Estimated by a model fitted to DFT

1. 4H-SiC, first-neighbour pair formed by Ag at a site normally held by C and Sc substituting for Si: ML-estimated HSE06 binding energy of the -3 complex -0.33 eV
2. HfO2 in Pca21, Hf_i defect and the Li-on-Hf substitution on neighbouring sites: ML-HSE06 (remark: shallow levels aren't counted) distance of the -2/-3 level below the conduction band 0.71 eV